Estimates, from a fitted model

For each compound: ML-estimated fundamental gap [electronvolts]; ML-estimated highest phonon frequency [cm-1]; ML-estimated volume per atom [Å³]
LiGeB3O7 6.23 1297 9.7
Ce2Na2GeTiC2O12 2.95 1352 12.2
BaNa9AgP4 1.53 267 24
Na2Cd3(SeO3)4 4.75 810 14.8
CsPr2Ag2.8Tl0.2Se5 1.64 199 27
Rb0.64K0.16Fe1.6Se2 0.66 309 26
GaAs0.7Bi0.3 (F-43m) 0.40 260 25
Bi2SI1.8Cl0.2O11 3.81 1051 15.1
Ho3AlS6 (Cmc2_1) 3.05 433 22
In0.23Ga0.77N 2.52 707 12.3
HPSr2 1.62 755 25
Sb1.77Cu0.23S3 (Pnma) 1.28 339 24
Cu0.8Tl0.2BiP2Se6 1.24 446 25
NaSbSn0.8Ge0.2O5 3.75 871 12.5
LaNd0.04B0.96S3 2.87 843 21
CsSbSe1.88S0.12 1.65 261 35